Surrogate-model predictions for possibly hypothetical materials:

compound  space group  case  theory  remark  result
PdAu2Ge6  Cmce, #64  -  ML-r²SCAN  -  E_form 0.01 eV/atom
monolayer ZrS3 on Cu(110)  -  -  ML-r²SCAN+rVV10  -  ideal work of separation (unrelaxed) 1.98 J/m²
amorphous Fe68Hf19Sc11Si2  -  -  ML-r²SCAN  a learned potential made the glass; the modulus is about 15% above a fully relaxed glass's  modulus of elasticity in tension 110 GPa
Pd7Fe5  Cmmm, #65  -  ML-r²SCAN  -  shear modulus 58 GPa
silver (110) contact to LuGaO3 (001) (Pnma)  -  -  ML-r²SCAN+rVV10 with HSE06 band edges  this method failed a lab check  n-type barrier height 2.71 eV
IrOsB2  P-6m2, #187  -  ML-PBEsol  -  E_form -0.20 eV/atom
SbSiS3  R-3  (2-1-13) surface  ML-r²SCAN+rVV10  -  specific surface energy 0.23 J/m²
LiBS2  I-42d, #122  -  ML-r²SCAN  -  shear modulus 43.0 GPa
rhombohedral indium monoselenide (0001) grown on copper gallium sulfide (101)  -  -  ML-r²SCAN+rVV10  this method failed a lab check  work of separation W_sep 0.22 J/m²
amorphous B-W-O (cation ratio B:W = 75:25)  -  -  ML-r²SCAN+rVV10  a learned potential made the glass  mass per unit volume 3.37 g/cm3
HoBO3  R-3c, #167  -  ML-HSE06  without LO-TO splitting  highest Γ-point phonon frequency 1287 cm-1
Li2GeTe3  Imm2, #44  neutral vacant Li site, Li-rich chemical potentials  ML-r²SCAN+rVV10  -  ΔEf 2.25 eV
LaAl0.25Y0.75O3/PbZrO3 on LaAl0.5Y0.5O3(001)  -  -  an ML model of a dielectric-dependent hybrid+SOC  this method failed a lab check  ΔEv (LaAl0.25Y0.75O3 relative to PbZrO3) -0.77 eV
ZrGe3O8  P2/c, #13  -  ML-r²SCAN, quasi-harmonic to first order  -  mean linear thermal expansion coefficient at 300 K from r2SCAN 5.0 ppm/K
amorphous Si-Zr-Ca-P-O (cation ratio Si:Zr:Ca:P = 45:23:21:11)  -  -  ML-r²SCAN  a learned potential made the glass  static dielectric constant 8.7
Hf3Bi  Cmcm  -  ML-r²SCAN  -  predicted energy band gap 0.00 eV